A fitted model's guesses for real and hypothetical materials:

ML-r²SCAN run on Mg3Rh3Ga2Ir (space group P-62m) finished: incompressibility K = 143 GPa
ML-r²SCAN run on YCa2Ga (space group I4/mmm, No. 139) finished: incompressibility K = 32 GPa
ML-r²SCAN run on BaCs2SnTe4 (space group I222, No. 23) finished: incompressibility K = 15 GPa
ML-r²SCAN run on InMn2RhB (space group P4mm, No. 99) finished: incompressibility K = 114 GPa
ML-r²SCAN+U+rVV10 run on CsMoCl6 (space group Imma) finished: incompressibility K = 12 GPa
ML-r²SCAN+rVV10 run on CsLaZnTe3 (space group Cmcm, No. 63) finished: incompressibility K = 19 GPa
ML-r²SCAN+rVV10 run on Sc2RbB4 (space group Cmcm, No. 63) finished: incompressibility K = 66 GPa
ML-r²SCAN run on CaPd2Zn5 (space group P-62c, No. 190) finished: incompressibility K = 83 GPa
ML-r²SCAN run on ZrRuGa5 (space group P4/mmm, No. 123) finished: incompressibility K = 120 GPa
ML-r²SCAN run on NH4Be4(NH3)(PO4)3 (space group P-1, No. 2) finished: incompressibility K = 53 GPa
ML-r²SCAN run on Ta2Ti5Pt (space group Cm, No. 8) finished: incompressibility K = 151 GPa
ML-r²SCAN run on ZrBaAl5 (space group P4/mmm, No. 123) finished: incompressibility K = 62 GPa
ML-r²SCAN run on VNi6Mg (space group P4/mmm, No. 123) finished: incompressibility K = 194 GPa
ML-r²SCAN run on SrRuO4 (space group P2/m, No. 10) finished: incompressibility K = 58 GPa
ML-r²SCAN run on HfGa5 (space group P4/mmm, No. 123) finished: incompressibility K = 86 GPa
ML-r²SCAN+U run on (NH4)2VO(P2O7) (space group P4bm) finished: incompressibility K = 41 GPa